# Neural-network predictions for real and hypothetical materials

Within ML-r2SCAN and r2SCAN+rVV10, monoclinic BiSbSe3 (P2/m, #10) is found to have a high-frequency dielectric constant ε∞ of 18.